# A fitted model's guesses for materials that may not exist

Crystal  Symmetry  Case  Method  Result
AgAu3Co4La8Zn4  No. 44  -  ML-r2SCAN  E 52 GPa
As4Ca4OSZn4  No. 12  -  ML-HSE06  refractive index 2.88
Ge2IrLa  No. 71  -  ML-r2SCAN  minimum principal-axis bare plasma energy ħω_p,min 2.00 eV
sodium ditungstate (Na2W2O7)  No. 2  (010) surface plane, from the bulk band edges  ML-r2SCAN  conduction band minimum below the vacuum level 3.24 eV